# A fitted model's guesses for known or invented materials (not first-principles results)

ML-r2SCAN with HSE06 band edges run on Ti2In5 on top of AlGaN2(000-1) (remark: this method failed a lab check) finished: n-type barrier height = 1.8 eV
ML-r2SCAN with HSE06 band edges run on ScAl3 on top of CdSe(10-10) (remark: this method failed a lab check) finished: n-type barrier height = -0.3 eV
ML-r2SCAN with HSE06 band edges run on TaMoN on CdZnTe2(001) (remark: this method failed a lab check) finished: n-type barrier height = 0.7 eV
ML-r2SCAN with HSE06 band edges run on IrGa on F-terminated diamond(001) (remark: this method failed a lab check) finished: n-type barrier height = 1.6 eV
ML-r2SCAN with HSE06 band edges run on Ta2Co on top of 3C-SiC(110) (remark: this method failed a lab check) finished: n-type barrier height = 0.5 eV
ML-r2SCAN with HSE06 band edges run on VIr on top of β-Ga2O3(001) (remark: this method failed a lab check) finished: n-type barrier height = 0.2 eV
ML-r2SCAN with HSE06 band edges run on LaRu2 on top of GaAs(001) (remark: this method failed a lab check) finished: n-type barrier height = 0.4 eV
ML-r2SCAN with HSE06 band edges run on Rh on top of AlGaN2(0001) (remark: this method failed a lab check) finished: n-type barrier height = 2.6 eV
ML-r2SCAN with HSE06 band edges run on Y5Sn3 on top of Ge(001) (remark: this method failed a lab check) finished: n-type barrier height = 0.3 eV
ML-r2SCAN with HSE06 band edges run on Ca3Au on top of Si(111), with Ge segregated at the interface (remark: this method failed a lab check) finished: n-type barrier height = 0.4 eV
ML-r2SCAN with HSE06 band edges run on Sc5Si3 on AlP(001) (remark: this method failed a lab check) finished: n-type barrier height = 0.3 eV
ML-r2SCAN with HSE06 band edges run on Pd2B on top of InAlAs2(110) (remark: this method failed a lab check) finished: n-type barrier height = 0.6 eV
ML-r2SCAN with HSE06 band edges run on VNi2 on top of AlN(0001) (remark: this method failed a lab check) finished: n-type barrier height = 2.9 eV
ML-r2SCAN with HSE06 band edges run on HfN on Si(110) (remark: this method failed a lab check) finished: n-type barrier height = 0.5 eV
ML-r2SCAN with HSE06 band edges run on Zr3Ir on top of 3C-SiC(110) (remark: this method failed a lab check) finished: n-type barrier height = 0.4 eV
ML-r2SCAN with HSE06 band edges run on YGa on top of ZnSe(001) (remark: this method failed a lab check) finished: n-type barrier height = 0.6 eV
ML-r2SCAN with HSE06 band edges run on Nb3Ga2 on top of c-BN(110) (remark: this method failed a lab check) finished: n-type barrier height = 3.0 eV
ML-r2SCAN with HSE06 band edges run on FeAl on top of AlN(0001) (remark: this method failed a lab check) finished: n-type barrier height = 2.6 eV
ML-r2SCAN with HSE06 band edges run on RhSn on top of ZnO(0001) (remark: this method failed a lab check) finished: n-type barrier height = -0.2 eV
ML-r2SCAN with HSE06 band edges run on Ta3B4 on top of GaN(0001) (remark: this method failed a lab check) finished: n-type barrier height = 1.3 eV
ML-r2SCAN with HSE06 band edges run on HfMo2 on top of InP(110) (remark: this method failed a lab check) finished: n-type barrier height = 0.3 eV
ML-r2SCAN with HSE06 band edges run on VGe2 on AlGaN2(000-1) (remark: this method failed a lab check) finished: n-type barrier height = 1.7 eV
ML-r2SCAN with HSE06 band edges run on YB12 on top of InAs(001) (remark: this method failed a lab check) finished: n-type barrier height = -0.5 eV
ML-r2SCAN with HSE06 band edges run on RhAs on top of 6H-SiC(0001) (remark: this method failed a lab check) finished: n-type barrier height = 1.1 eV
ML-r2SCAN with HSE06 band edges run on PtTe2 on InGaAs2(001) (remark: this method failed a lab check) finished: n-type barrier height = 0.1 eV
ML-r2SCAN with HSE06 band edges run on MoN on top of GaN(10-10) (remark: this method failed a lab check) finished: n-type barrier height = 1.0 eV
ML-r2SCAN with HSE06 band edges run on MgCu2 on top of N-terminated diamond(111) (remark: this method failed a lab check) finished: n-type barrier height = 0.9 eV
ML-r2SCAN with HSE06 band edges run on PtCoO2 on top of AlGaSb2(001) (remark: this method failed a lab check) finished: n-type barrier height = 0.6 eV
ML-r2SCAN with HSE06 band edges run on Hf5Si3 on top of Si(001), with Ge segregated at the interface (remark: this method failed a lab check) finished: n-type barrier height = 0.3 eV
ML-r2SCAN with HSE06 band edges run on Mg2Y on top of SiGe(001) (remark: this method failed a lab check) finished: n-type barrier height = 0.3 eV
ML-r2SCAN with HSE06 band edges run on ScCu on top of GaN(0001) (remark: this method failed a lab check) finished: n-type barrier height = 0.8 eV
ML-r2SCAN with HSE06 band edges run on ScCu2Ga on top of Si(001), with Mg segregated at the interface (remark: this method failed a lab check) finished: n-type barrier height = 0.2 eV